Output of a DFT surrogate for real and hypothetical materials (not simulated directly):

| Crystal | Theory | Remark | Result |
|---|---|---|---|
| interface of In₀.₂₅Al₀.₇₅As₀.₂₅P₀.₇₅ with GaAsP (25% P), strained to GaAs (110) | ML-HSE06 + spin-orbit coupling | this method failed a lab check | electron barrier from In₀.₂₅Al₀.₇₅As₀.₂₅P₀.₇₅ into GaAs₀.₇₅P₀.₂₅ 0.04 eV |
| interface of SiGe (50% Ge) with SiGe (53.125% Ge), strained to Si₀.₀₆₂₅Ge₀.₉₃₇₅ (110) | ML-HSE06 + spin-orbit coupling | this method failed a lab check | electron barrier from Si₀.₅Ge₀.₅ into Si₀.₄₆₈₇₅Ge₀.₅₃₁₂₅ 0.01 eV |
| interface of AlGaAs (31.25% Al) with GaPAs (31.25% As), strained to AlP₀.₃₁₂₅Sb₀.₆₈₇₅ (001) | ML-HSE06 + spin-orbit coupling | this method failed a lab check | electron barrier from Al₀.₃₁₂₅Ga₀.₆₈₇₅As into GaP₀.₆₈₇₅As₀.₃₁₂₅ -0.08 eV |
| interface of SiGe (31.25% Ge) with SiGe (34.375% Ge), strained to Si₀.₇₅Ge₀.₂₅ (001) | ML-HSE06 + spin-orbit coupling | this method failed a lab check | electron barrier from Si₀.₆₈₇₅Ge₀.₃₁₂₅ into Si₀.₆₅₆₂₅Ge₀.₃₄₃₇₅ 0.02 eV |
| In0.1875Ga0.8125As/In0.25Al0.75Sb on GaAs(001) | ML-HSE06 + spin-orbit coupling | this method failed a lab check | electron barrier from In₀.₁₈₇₅Ga₀.₈₁₂₅As into In₀.₂₅Al₀.₇₅Sb 0.18 eV |
| GaAs0.5Sb0.5/Al0.8125Ga0.1875Sb on InAs(001) | ML-HSE06 + spin-orbit coupling | this method failed a lab check | electron barrier from GaAs₀.₅Sb₀.₅ into Al₀.₈₁₂₅Ga₀.₁₈₇₅Sb 0.84 eV |
| interface of SiGe (53.125% Ge) with SiGe (59.375% Ge), strained to Ge (001) | ML-HSE06 + spin-orbit coupling | this method failed a lab check | electron barrier from Si₀.₄₆₈₇₅Ge₀.₅₃₁₂₅ into Si₀.₄₀₆₂₅Ge₀.₅₉₃₇₅ 0.06 eV |
| interface of Al₀.₅₆₂₅Ga₀.₄₃₇₅As₀.₈₁₂₅P₀.₁₈₇₅ with InGaP (50% In), strained to GaAs (001) | ML-HSE06 + spin-orbit coupling | this method failed a lab check | electron barrier from Al₀.₅₆₂₅Ga₀.₄₃₇₅As₀.₈₁₂₅P₀.₁₈₇₅ into In₀.₅Ga₀.₅P -0.08 eV |
| interface of GaAs with GeSn (12.5% Sn), strained to GaAs (001) | ML-HSE06 + spin-orbit coupling | this method failed a lab check | electron barrier from GaAs into Ge₀.₈₇₅Sn₀.₁₂₅ -0.12 eV |
| interface of CdMgS (93.75% Cd) with CdMgS (43.75% Cd), strained to InP (001) | ML-HSE06 + spin-orbit coupling | this method failed a lab check | electron barrier from Cd₀.₉₃₇₅Mg₀.₀₆₂₅S into Cd₀.₄₃₇₅Mg₀.₅₆₂₅S 0.63 eV |
| In0.1875Al0.8125Sb/InP0.375Sb0.625 on InAs(001) | ML-HSE06 + spin-orbit coupling | this method failed a lab check | electron barrier from In₀.₁₈₇₅Al₀.₈₁₂₅Sb into InP₀.₃₇₅Sb₀.₆₂₅ -0.86 eV |
| interface of InGaAs (25% In) with Al₀.₀₆₂₅Ga₀.₉₃₇₅As₀.₅₆₂₅Sb₀.₄₃₇₅, strained to GaAs (001) | ML-HSE06 + spin-orbit coupling | this method failed a lab check | electron barrier from In₀.₂₅Ga₀.₇₅As into Al₀.₀₆₂₅Ga₀.₉₃₇₅As₀.₅₆₂₅Sb₀.₄₃₇₅ 0.44 eV |
| interface of In₀.₃₇₅Ga₀.₆₂₅As₀.₄₃₇₅P₀.₅₆₂₅ with In₀.₅Al₀.₃₁₂₅Ga₀.₁₈₇₅As₀.₈₁₂₅P₀.₁₈₇₅, strained to GaAs (001) | ML-HSE06 + spin-orbit coupling | this method failed a lab check | electron barrier from In₀.₃₇₅Ga₀.₆₂₅As₀.₄₃₇₅P₀.₅₆₂₅ into In₀.₅Al₀.₃₁₂₅Ga₀.₁₈₇₅As₀.₈₁₂₅P₀.₁₈₇₅ 0.02 eV |
| interface of In₀.₇₅Ga₀.₂₅As₀.₁₈₇₅P₀.₈₁₂₅ with Hg₀.₄₃₇₅Cd₀.₄₃₇₅Mg₀.₁₂₅S₀.₆₈₇₅Se₀.₁₂₅Te₀.₁₈₇₅, strained to Al₀.₀₆₂₅Ga₀.₉₃₇₅Sb (001) | ML-HSE06 + spin-orbit coupling | this method failed a lab check | electron barrier from In₀.₇₅Ga₀.₂₅As₀.₁₈₇₅P₀.₈₁₂₅ into Hg₀.₄₃₇₅Cd₀.₄₃₇₅Mg₀.₁₂₅S₀.₆₈₇₅Se₀.₁₂₅Te₀.₁₈₇₅ -0.28 eV |
| interface of CdSe with GaAs, strained to In₀.₃₇₅Al₀.₆₂₅As (110) | ML-HSE06 + spin-orbit coupling | this method failed a lab check | electron barrier from CdSe into GaAs 0.19 eV |
| In0.25Ga0.75Sb/In0.375Al0.625As0.5Sb0.5 on InP(001) | ML-HSE06 + spin-orbit coupling | this method failed a lab check | electron barrier from In₀.₂₅Ga₀.₇₅Sb into In₀.₃₇₅Al₀.₆₂₅As₀.₅Sb₀.₅ 0.20 eV |
| interface of In₀.₀₆₂₅Ga₀.₉₃₇₅As₀.₆₈₇₅Sb₀.₃₁₂₅ with InP, strained to InAs (001) | ML-HSE06 + spin-orbit coupling | this method failed a lab check | electron barrier from In₀.₀₆₂₅Ga₀.₉₃₇₅As₀.₆₈₇₅Sb₀.₃₁₂₅ into InP 0.17 eV |
| interface of GaSb with CdSe, strained to ZnTe (110) | ML-HSE06 + spin-orbit coupling | this method failed a lab check | electron barrier from GaSb into CdSe -0.73 eV |
| In0.5Ga0.5As0.5P0.5/GaP0.6875Sb0.3125 on GaAs(001) | ML-HSE06 + spin-orbit coupling | this method failed a lab check | electron barrier from In₀.₅Ga₀.₅As₀.₅P₀.₅ into GaP₀.₆₈₇₅Sb₀.₃₁₂₅ 0.42 eV |
| interface of AlAsSb (93.75% Sb) with AlAs, strained to InP (110) | ML-HSE06 + spin-orbit coupling | this method failed a lab check | electron barrier from AlAs₀.₀₆₂₅Sb₀.₉₃₇₅ into AlAs 0.01 eV |
| GaAs0.1875P0.8125/Al0.5625Ga0.4375As on GaP0.875Sb0.125(110) | ML-HSE06 + spin-orbit coupling | this method failed a lab check | electron barrier from GaAs₀.₁₈₇₅P₀.₈₁₂₅ into Al₀.₅₆₂₅Ga₀.₄₃₇₅As -0.30 eV |
| interface of Al₀.₃₁₂₅Ga₀.₆₈₇₅As₀.₈₇₅Sb₀.₁₂₅ with Zn₀.₉₃₇₅Mg₀.₀₆₂₅S₀.₃₁₂₅Se₀.₆₈₇₅, strained to ZnS₀.₈₇₅Te₀.₁₂₅ (001) | ML-HSE06 + spin-orbit coupling | this method failed a lab check | electron barrier from Al₀.₃₁₂₅Ga₀.₆₈₇₅As₀.₈₇₅Sb₀.₁₂₅ into Zn₀.₉₃₇₅Mg₀.₀₆₂₅S₀.₃₁₂₅Se₀.₆₈₇₅ -0.06 eV |
| In0.6875Ga0.3125As0.625Sb0.375/Al0.9375Ga0.0625Sb on InAs(001) | ML-HSE06 + spin-orbit coupling | this method failed a lab check | electron barrier from In₀.₆₈₇₅Ga₀.₃₁₂₅As₀.₆₂₅Sb₀.₃₇₅ into Al₀.₉₃₇₅Ga₀.₀₆₂₅Sb 1.13 eV |
| interface of Ge with SiGe (62.5% Ge), strained to ZnTe (001) | ML-HSE06 + spin-orbit coupling | this method failed a lab check | electron barrier from Ge into Si₀.₃₇₅Ge₀.₆₂₅ 0.02 eV |